Approximate values: calculated results with some random noise added.

Approximate r2SCAN | Co migration by the vacancy mechanism in Ni (Fm-3m, fcc, on Ni's site, paired with a vacancy of Ni) | Eb (solute–vacancy, positive = attractive) | 0.00 eV
We report the approximate r2SCAN Eb (solute–vacancy, positive = attractive) for migration of the Ge_Pt–V_Pt pair in platinum (Pt) as 0.1 eV.
For the Eb (solute–vacancy, positive = attractive) of Au migration by the vacancy mechanism in Ag (Fm-3m, fcc, on Ag's site, paired with a vacancy of Ag), approximate r2SCAN yields 0.0 eV.
For the Eb (solute–vacancy, positive = attractive) for Ti migration by the vacancy mechanism in W (Im-3m, bcc, on W's site, paired with a vacancy of W), the approximate r2SCAN value is about -0.09 eV.
The approximate r2SCAN Eb (solute–vacancy, positive = attractive) for Ge migration by the vacancy mechanism in Ir (Fm-3m, fcc, on Ir's site, paired with a vacancy of Ir) is about 0.35 eV.
The approximate r2SCAN value of the Eb (solute–vacancy, positive = attractive) for migration of the Re_W–V_W pair in tungsten (W) (remark: The final single points moved r2SCAN's barrier by +0.27 eV, so it depends on the k-points, or on which electronic state a run finds) is 0.2 eV.
Modelling migration of the Ag_Ir–V_Ir pair in iridium (Ir) with approximate r2SCAN, one finds that the Eb (solute–vacancy, positive = attractive) is about 0.10 eV.
Density functional theory with approximate r2SCAN puts the Eb (solute–vacancy, positive = attractive) for vanadium migration by the vacancy mechanism in Ta (Im-3m, bcc, on Ta's site, paired with a vacancy of Ta) at 0.16 eV.
The approximate r2SCAN functional places the Eb (solute–vacancy, positive = attractive) for migration of the Zr_Ag–V_Ag pair in silver (Ag) at 0.05 eV.
Within approximate r2SCAN, the Eb (solute–vacancy, positive = attractive) for migration of the Ta_Rh–V_Rh pair in rhodium (Rh) comes to 0.0 eV.
Within the approximate r2SCAN approximation, the Eb (solute–vacancy, positive = attractive) for migration of the Cr_Al–V_Al pair in aluminum (Al) (remark: The lowest form has the vacancy as far from the guest as the definition allows, so they may repel, and be kept together only by the definition) takes the value about 0.1 eV.
Note on migration of the Ni_Ta–V_Ta pair in tantalum (Ta) (Im-3m, bcc): Eb (solute–vacancy, positive = attractive) with approximate r2SCAN is about 0.40 eV.
The approximate r2SCAN result for the Eb (solute–vacancy, positive = attractive) of migration of the Au_Rh–V_Rh pair in rhodium (Rh) is about 0.21 eV.
Result for migration of the Ge_Ru–V_Ru pair in ruthenium (Ru), approximate r2SCAN level, Eb (solute–vacancy, positive = attractive): about 0.43 eV.
